ML estimates for real and hypothetical materials (not first-principles results):

crystal; space group; method; result
C10H8Y2O4S; P-1; ML-r²SCAN+rVV10; electron effective mass m* 4.9 m0
B6Zr5(001) slab; #51; ML-r2SCAN; E_surf 1.83 J m-2